Machine-learning estimates, not calculations

film of hexagonal SrAg<sub>5</sub>(11-21) on cubic ScRh<sub>3</sub>(111) | ML-estimated r2SCAN+rVV10 | work of separation 2.54 J/m²
film of cubic LaPt<sub>2</sub>(111) on cubic BaMoO<sub>3</sub>(111) | ML-estimated r2SCAN+rVV10 | work of separation 3.89 J/m²
film of cubic TaC(100) on tetragonal SnO<sub>2</sub>(100) | ML-estimated r2SCAN+rVV10 (remark: this method failed a lab check: work of separation) | work of separation 1.82 J/m²
film of tetragonal Y<sub>2</sub>BiO<sub>2</sub>(103) on hexagonal Os(10-10) | ML-estimated r2SCAN+rVV10 | work of separation 2.34 J/m²
film of tetragonal CuAu(001) on cubic Bi<sub>2</sub>Ru<sub>2</sub>O<sub>7</sub>(100) | ML-estimated r2SCAN+rVV10 | work of separation 2.02 J/m²
film of rhombohedral Ga<sub>2</sub>O<sub>3</sub>(01-12) on orthorhombic SrSi<sub>6</sub>N<sub>8</sub>(010) | ML-estimated r2SCAN+rVV10 | work of separation 2.26 J/m²
P63mc Ru7B3(10-10) on Pnma Co2Si(001) | ML-estimated r2SCAN+rVV10 | work of separation 5.26 J/m²
Cmcm ScSi(010) on P6/mmm LaZn5(10-10) | ML-estimated r2SCAN+rVV10 | work of separation 2.31 J/m²